# Learned estimates of DFT results for known or invented materials (not first-principles results)

We ran an ML model of a dielectric-dependent hybrid + SOC on the SrZrO3–KTaO3 heterointerface, (001) orientation, at the in-plane lattice constant of La0.5Y0.5ScO3 (remark: this method failed a lab check) and found that its conduction band lineup (second layer measured from the first layer) is -1.83 eV.
When 1L-PdS2 on a ZrSiTe electrode is calculated with ML-r²SCAN+rVV10, the ideal work of separation (unrelaxed) is 0.27 J/m^2.
When Ta4BiSbAs2Ru4 [Pc] is calculated with ML-r²SCAN, quasi-harmonic to first order, the mean linear thermal expansion coefficient at 300 K from r2SCAN is 6.5 ppm/°C.
When GaI3 [R-3] is calculated with ML-r²SCAN and r²SCAN+rVV10, the optical permittivity ε_opt is 4.76.
We ran ML-DFT-r2SCAN on a (201) slab of SeO2 [P4_12_12] and found that its surface energy is 0.32 J/m^2.
When As on Se's site in Be8BAsSe2S6 [P3m1] is calculated with ML-DFT-HSE06 (remark: further charges may be stable), the (−/0) level relative to the valence band maximum is 0.57 eV.
We ran ML-DFT-r2SCAN on Sr2Pt3Si [R-3m] and found that its G-modulus is 40.3 GPa.
We ran ML-DFT-r2SCAN on PdGaSbO6 [P321] (remark: without LO-TO splitting) and found that its highest Γ-point phonon frequency is 736 cm^-1.
When the N-terminated Ti3AlN (001)/Ni (001) interface is calculated with ML-r²SCAN+rVV10 (remark: this method failed a lab check), the work of separation is 4.00 J/m^2.
We ran ML-DFT (LDA) on Tc3Sb4 [C2/m] and found that its ΔH_f is -0.02 eV atom⁻¹.
When the point defect Co(Al) in AlSr3As3 [Cmce] is calculated with ML-r²SCAN+rVV10 with HSE06 band edges (remark: further charges may be stable), the (−/0) level relative to the valence band maximum is 0.68 eV.
We ran ML-DFT-r2SCAN on CrGaSi3Se8 [R3m] and found that its K_0 is 29.2 GPa.
We ran ML-DFT-r2SCAN on AlRhCoMg [F-43m] and found that its plasma frequency is 4.63 eV.
When Al8Cr4Th [Amm2] is calculated with ML-PBEsol + SOC, the ρ(300 K) is 121 μΩ cm.
When Al2CdO4 [P-1] is calculated with ML-DFT-r2SCAN, the electronic dielectric permittivity ε_el (r2SCAN meta-GGA) is 3.24.
We ran ML-DFT-r2SCAN on Zn6Pd5 [Immm] and found that its K_0 is 145 GPa.